Machine-learning estimates, not calculations

cubic sodium chloride (110) deposited on orthorhombic gold(III) oxide (110); surrogate r2SCAN+rVV10; interfacial work of separation 1.22 J m⁻²
P6/mmm TiB2(10-11) on P63/mmc Dy(0001); surrogate r2SCAN+rVV10; interfacial work of separation 3.38 J m⁻²
cubic strontium fluoride (111) deposited on cubic cesium hexachloroplatinate (111); surrogate r2SCAN+rVV10; interfacial work of separation 0.29 J m⁻²
silver(111) coating on yttrium orthoaluminate (001); surrogate r2SCAN+rVV10 (remark: this method failed a lab check: a work of adhesion's change between two substrates); interfacial work of separation 0.85 J m⁻²
Pm-3m ScAl3(100) on I-43m Li3NbO4(100); surrogate r2SCAN+rVV10 (remark: this method failed a lab check: work of separation); interfacial work of separation 1.7 J m⁻²
hexagonal strontium(10-10) deposited on CsCl-type LiTl(100); surrogate r2SCAN+rVV10; interfacial work of separation 1.29 J m⁻²
monoclinic molybdenum dioxide (10-1) deposited on orthorhombic SrCaGe(001); surrogate r2SCAN+rVV10 (remark: this method failed a lab check: work of separation); interfacial work of separation 1.58 J m⁻²
mullite-type Bi2Al4O9(100) deposited on cubic potassium bromide (110); surrogate r2SCAN+rVV10; interfacial work of separation 0.54 J m⁻²
body-centered tetragonal indium(001) deposited on cubic cobalt(II) oxide (100); surrogate r2SCAN+rVV10 (remark: this method failed a lab check: work of separation); interfacial work of separation 0.71 J m⁻²
F-43m BeSe(110) on Cmcm YBO3(100); surrogate r2SCAN+rVV10; interfacial work of separation 1.15 J m⁻²
δ-NbN(100) deposited on cubic indium antimonide (100); surrogate r2SCAN+rVV10 (remark: this method failed a lab check: work of separation); interfacial work of separation 0.92 J m⁻²
rhombohedral RbTmS2(10-11) deposited on orthorhombic lead bromide (101); surrogate r2SCAN+rVV10; interfacial work of separation 0.56 J m⁻²
P-43m Cu3TaSe4(110) on I41/amd TiO2(112); surrogate r2SCAN+rVV10; interfacial work of separation 0.39 J m⁻²
calcium(001) coating on Li-ended lithium aluminate (101); surrogate r2SCAN+rVV10 (remark: this method failed a lab check: a work of adhesion's change between two substrates); interfacial work of separation 0.71 J m⁻²
B2 YAg(110) deposited on chalcopyrite copper indium telluride (110); surrogate r2SCAN+rVV10 (remark: this method failed a lab check: work of separation); interfacial work of separation 1.66 J m⁻²
magnesium(0001) coating on potassium bromide (110); surrogate r2SCAN+rVV10 (remark: this method failed a lab check: a work of adhesion's change between two substrates); interfacial work of separation 0.26 J m⁻²